These calculated values have been blurred a little, so none is exact.

With exchange and correlation described by approximate r2SCAN+rVV10 with HSE06 band edges, the barrier height for holes going from GaP to GaSb for F-43m GaP(110) on F-43m GaSb(110) is -0.78 eV.
Evaluating the barrier height for holes going from GaSe to ScN for ε-GaSe(0001)/cubic ScN(100) with approximate r2SCAN+rVV10 with HSE06 band edges gives -1.6 eV.
We consider cubic C(100)/orthorhombic ZnGeN2(010), for which the approximate r2SCAN+rVV10 with HSE06 band edges barrier height for holes going from C to ZnGeN2 is 1.65 eV.
If approximate r2SCAN+rVV10 with HSE06 band edges is used for orthorhombic Ag5SbS4(010)/cubic AlP(110), the resulting barrier height for holes going from Ag5SbS4 to AlP is about 0.8 eV.
The approximate r2SCAN+rVV10 with HSE06 band edges result for the barrier height for holes going from WSe2 to BeTe of hexagonal WSe2(0001)/zinc-blende BeTe(110) is 0.35 eV.
In the case of orthorhombic CoAsS(120)/hexagonal AgCoO2(10-10), the barrier height for holes going from CoAsS to AgCoO2 from approximate r2SCAN+rVV10 with HSE06 band edges is about 0.39 eV.
The approximate r2SCAN+rVV10 with HSE06 band edges value of the barrier height for holes going from BN to HfSiO4 for hexagonal BN(0001)/zircon-type HfSiO4(101) is about 0.43 eV.
Within the approximate r2SCAN+rVV10 with HSE06 band edges approximation, the barrier height for holes going from Li3TaO4 to SrF2 for C2/c Li3TaO4(001) on Fm-3m SrF2(110) takes the value about 2.43 eV.
In this work, the barrier height for holes going from ZnSnAs2 to Ge3N4 for tetragonal ZnSnAs2(110)/α-Ge3N4(10-10) at the approximate r2SCAN+rVV10 with HSE06 band edges level is 0.82 eV.
Checked the approximate r2SCAN+rVV10 with HSE06 band edges barrier height for holes going from MgO to Ga2O3 for Fm-3m MgO(100) on C2/m Ga2O3(100) and got 0.4 eV.
This section concerns cubic CdSe(110)/cubic CsF(100), whose barrier height for holes going from CdSe to CsF in approximate r2SCAN+rVV10 with HSE06 band edges is about 2.6 eV.
With exchange and correlation described by approximate r2SCAN+rVV10 with HSE06 band edges, the barrier height for holes going from InGaAs2 to ThCl4 for tetragonal InGaAs2(100) [zincblende (110)]/β-ThCl4(101) is 2.3 eV.
Entry for rhombohedral Sb2Te3(0001)/trigonal SrGeTeO6(11-22): approximate r2SCAN+rVV10 with HSE06 band edges barrier height for holes going from Sb2Te3 to SrGeTeO6 = 3.28 eV.
The short answer is that the approximate r2SCAN+rVV10 with HSE06 band edges barrier height for holes going from Ta3N5 to As2Te3 for Cmcm Ta3N5(001) on C2/m As2Te3(100) is about -0.3 eV.
